Surrogate-model predictions

* zinc-blende GaAs in F-43m, As on Ga's site next to La on Ga's site: estimated HSE06 (remark: shallow levels aren't counted) transition level above valence band (+1/0) 0.76 eV
* wurtzite GaN in P63mc, Sr on Ga's site next to Zn on Ga's site: ML-predicted HSE06 (remark: shallow levels aren't counted) transition level above valence band (+1/0) 0.3 eV
* quartz (silicon dioxide) in P3₂21, arsenic–lutetium defect pair (As_{Si}–Lu_{Si}): ML-HSE06 (remark: shallow levels aren't counted) transition level above valence band (0/-2) 5.3 eV
* beta-Ga2O3 in C2/m, Hf on Ga's site next to W on Ga's site: ML-predicted HSE06 (remark: shallow levels aren't counted) transition level above valence band (+2/+1) 3.16 eV